Estimated by a model fitted to DFT

Compound, Theory, Remark, Work of separation (WoS) [J/m^2]
cubic LaS(100)/cubic Fe₃O₄(100) interface, ML-estimated r2SCAN+rVV10, -, 1.93
Fm-3m HfC(100) on Fm-3m NbN(100), ML-estimated r2SCAN+rVV10, -, 4.02
P63/mmc Nb2GaC(0001) on Im-3m Na(110), ML-estimated r2SCAN+rVV10, -, 1.49
hexagonal ZrNi₃(10-10)/cubic BN(111)B interface, ML-estimated r2SCAN+rVV10, this method failed a lab check: work of separation, 4.22
cubic Pb(100)/rhombohedral KYS₂(10-14) interface, ML-estimated r2SCAN+rVV10, this method failed a lab check: work of separation, 0.43
trigonal B₂O₃(01-11)/cubic HfO₂(110) interface, ML-estimated r2SCAN+rVV10, -, 1.16
orthorhombic Ir₂Si(001)/rhombohedral TiNb₃O₆(10-11) interface, ML-estimated r2SCAN+rVV10, this method failed a lab check: work of separation, 1.58
tetragonal AlInP₂(100) [zincblende (110)]/tetragonal PbBrF(001) interface, ML-estimated r2SCAN+rVV10, -, 0.24
P63/mcm Nb5N6(10-10) on I4/mmm TiAl3(101), ML-estimated r2SCAN+rVV10, -, 3.56
hexagonal Dy(0001)/cubic NdPt₂(110) interface, ML-estimated r2SCAN+rVV10, -, 3.45
Fd-3m LuRh2(100) on P4/nmm WO3(001), ML-estimated r2SCAN+rVV10, this method failed a lab check: work of separation, 2.9
Im-3m Li(110) on Fm-3m VH2(111), ML-estimated r2SCAN+rVV10, -, 1.45
cubic Cu₃NbS₄(110)/rhombohedral Ga₂O₃(01-12) interface, ML-estimated r2SCAN+rVV10, -, 0.75
orthorhombic Cu₃Al(021)/orthorhombic ScSi(001) interface, ML-estimated r2SCAN+rVV10, -, 2.41
cubic FeCo(110)/trigonal Nd₂O₂Se(0001) interface, ML-estimated r2SCAN+rVV10, this method failed a lab check: work of separation, 1.46
tetragonal CoGa₃(001)/hexagonal Be(0001) interface, ML-estimated r2SCAN+rVV10, -, 2.78